# Estimates from a network trained on simulations for real and hypothetical materials (not calculations)

## YScO3/BaTiO3 heterojunction (substrate: Ba0.5Sr0.5ZrO3(001))
an ML model of a dielectric-dependent hybrid + spin-orbit coupling results
remark: this method failed a lab check
valence band discontinuity ΔEv (positive if higher in YScO3): -0.3 eV

## β-(Al0.75Ga0.25)2O3/β-Al0.5In0.5GaO3 heterojunction (substrate: β-Al0.75Ga1.25O3(−201))
an ML model of a dielectric-dependent hybrid + spin-orbit coupling results
remark: this method failed a lab check
valence band discontinuity ΔEv (positive if higher in β-Al1.5Ga0.5O3): -0.8 eV

## KTaO3/CaZrO3 heterojunction (substrate: LaGaO3(001))
an ML model of a dielectric-dependent hybrid + spin-orbit coupling results
remark: this method failed a lab check
valence band discontinuity ΔEv (positive if higher in KTaO3): 0.1 eV

## NaNbO3/LaAlO3 heterojunction (substrate: LaAl0.75In0.25O3(001))
an ML model of a dielectric-dependent hybrid + spin-orbit coupling results
remark: this method failed a lab check
valence band discontinuity ΔEv (positive if higher in NaNbO3): -0.1 eV

## LaScO3/PbHf0.5Ge0.5O3 on SrSnO3(001)
an ML model of a dielectric-dependent hybrid + spin-orbit coupling results
remark: this method failed a lab check
valence band discontinuity ΔEv (positive if higher in LaScO3): -0.8 eV

## β-Al1.5In0.25Ga0.25O3/β-AlIn0.5Ga0.5O3 heterojunction (substrate: β-In0.25Ga1.75O3(010))
an ML model of a dielectric-dependent hybrid + spin-orbit coupling results
remark: this method failed a lab check
valence band discontinuity ΔEv (positive if higher in β-Al1.5In0.25Ga0.25O3): -0.1 eV

## β-Al0.75In0.5Ga0.75O3/β-(Al0.375Ga0.625)2O3 heterojunction (substrate: β-AlGaO3(−201))
an ML model of a dielectric-dependent hybrid + spin-orbit coupling results
remark: this method failed a lab check
valence band discontinuity ΔEv (positive if higher in β-Al0.75In0.5Ga0.75O3): 0.5 eV

## β-AlGaO3/β-Al0.5In0.25Ga1.25O3 on β-Al1.5Ga0.5O3(010)
an ML model of a dielectric-dependent hybrid + spin-orbit coupling results
remark: this method failed a lab check
valence band discontinuity ΔEv (positive if higher in β-AlGaO3): -0.2 eV